{"formula": "Pb2ZnO3 (lead zinc oxide)", "sg": "Pnma, orthorhombic", "case": "(001)-oriented surface", "xc": "ML-r²SCAN", "ionisation energy [eV]": 4.71}
{"formula": "amorphous germanium-silicon-selenium-sulfur (27 at.% Ge, 20 at.% Si, 28 at.% Se and 25 at.% S)", "xc": "ML-r2SCAN+rVV10", "remark": "a learned potential made the glass", "ρ [g/cc]": 3.41}
{"formula": "amorphous C59Si35H3Zr3 at 3.284 g/cm³", "xc": "ML-r2SCAN+rVV10", "remark": "a learned potential made the glass", "formation energy per atom [eV per atom]": 0.31}
{"formula": "Pt2Te3 (0001)/Li2AgSb (110) contact, fit 2", "xc": "ML-r2SCAN+rVV10 with HSE06 band edges", "remark": "this method failed a lab check", "E_c − E_F at the interface [eV]": 0.97}
{"formula": "Fm-3m LuS(100) on P63mc ZnO(11-20)", "xc": "ML-r2SCAN+rVV10 with HSE06 band edges", "remark": "this method failed a lab check", "E_c − E_F at the interface [eV]": -0.19}
{"formula": "Li2TiCl4", "sg": "Pbam", "xc": "ML-r2SCAN+U and HSE06", "total (electronic + ionic) dielectric constant": 9.0}
{"formula": "intermetallic Sc6MnNi", "sg": "R3m, rhombohedral", "xc": "ML-r²SCAN", "modulus of elasticity in shear [GPa]": 28.3}
{"formula": "amorphous Hf28.3Ta2.3Ti2.3O67.1", "xc": "ML-r2SCAN+rVV10", "remark": "a learned potential made the glass", "formation energy per atom [eV per atom]": -3.66}
{"formula": "Ta5GaB2 (tantalum gallium boride)", "sg": "I4/mcm, tetragonal", "case": "(110)-oriented surface", "xc": "ML-r²SCAN", "E_vac − E_F [eV]": 4.11}
{"formula": "amorphous Sb36Te64", "xc": "ML-r2SCAN+D3", "remark": "a learned potential made the glass", "estimated electronic band gap ignoring tail states [eV]": 0.91}
{"formula": "Pd2InSi (palladium indium silicide)", "sg": "Pmc2_1, orthorhombic", "xc": "ML-r²SCAN", "ω_p [eV]": 5.00}
{"formula": "Ta5B6/CdS (0001) stack", "xc": "ML-r²SCAN", "interface energy per unit area [J m-2]": 1.14}
{"formula": "BaAu2MnSe4 (barium gold manganese selenide)", "sg": "I222, orthorhombic", "xc": "ML-r2SCAN+rVV10", "modulus of elasticity in shear [GPa]": 10.0}
{"formula": "Cs2CrO4 (cesium chromium oxide)", "sg": "Pnma, orthorhombic", "xc": "ML-r²SCAN", "high-frequency dielectric constant ε_∞": 2.82}
{"formula": "single-layer WS2 in contact with Ag (111)", "xc": "ML-r2SCAN+rVV10", "unrelaxed separation energy per unit area [J m-2]": 0.63}
{"formula": "β-(Al0.75Ga0.25)2O3/β-(Al0.375Ga0.625)2O3 heterojunction, coherently strained to (001)-oriented β-Al0.5Ga1.5O3", "xc": "an ML model of a dielectric-dependent hybrid+SOC", "remark": "this method failed a lab check", "conduction band discontinuity ΔE_c (positive if higher in β-Al0.75Ga1.25O3) [eV]": -0.67}